Values estimated by a neural network (not first-principles results)

Ba6Ag2Ga (Fmmm), (111) slab | ML-r²SCAN | WF 2.32 eV
LaSc2O2 (I4/mmm), (001) slab | ML-r2SCAN+rVV10 | WF 2.59 eV